{"formula": "a-Ti0.52Ta0.21Si0.16P0.11", "xc": "ML-r2SCAN", "remark": "a learned potential made the glass", "mean coordination number ⟨r⟩": 12.0}
{"formula": "melt-quenched amorphous S0.78Ag0.22", "xc": "ML-r2SCAN+rVV10", "remark": "a learned potential made the glass", "mean coordination number ⟨r⟩": 3.1}
{"formula": "amorphous Hf17Ag31S52", "xc": "ML-r2SCAN+rVV10", "remark": "a learned potential made the glass", "mean coordination number ⟨r⟩": 5.6}
{"formula": "a-Co0.84Ti0.16", "xc": "ML-r2SCAN", "remark": "a learned potential made the glass", "mean coordination number ⟨r⟩": 12.6}
{"formula": "melt-quenched amorphous S0.32In0.31Sb0.2Te0.17", "xc": "ML-r2SCAN+rVV10", "remark": "a learned potential made the glass", "mean coordination number ⟨r⟩": 3.3}
{"formula": "a-Fe0.69P0.18Ga0.13", "xc": "ML-r2SCAN", "remark": "a learned potential made the glass", "mean coordination number ⟨r⟩": 12.0}
{"formula": "amorphous Sb7As6Se87", "xc": "ML-r2SCAN+rVV10", "remark": "a learned potential made the glass", "mean coordination number ⟨r⟩": 2.1}
{"formula": "amorphous As26In23Sr20Se31", "xc": "ML-r2SCAN+rVV10", "remark": "a learned potential made the glass", "mean coordination number ⟨r⟩": 4.2}